Fe3Ge3Pt2 (space group R-3m)
functional: ML-r²SCAN
formation energy: -0.09 eV/atom

Sc3B2 (space group Cmmm)
functional: ML-r²SCAN
formation energy: -0.43 eV/atom

Hf6Mg2Ti2P11 (space group C2/m)
functional: ML-r²SCAN
formation energy: -1.21 eV/atom

TbIn7Bi2SbAu (space group Pnma)
functional: ML-r2SCAN+rVV10
formation energy: -0.24 eV/atom

Sr4PI5 (space group C2/m)
functional: ML-r²SCAN
formation energy: -1.86 eV/atom

Cr4ZnGeC2 (space group P-6m2)
functional: ML-r²SCAN
formation energy: -0.01 eV/atom

SrAg2P4O12 (space group P4/nbm)
functional: ML-HSE06
formation energy: -2.14 eV/atom

Ca3Rb2Si3O12 (space group P-1)
functional: ML-r2SCAN+U
formation energy: -2.77 eV/atom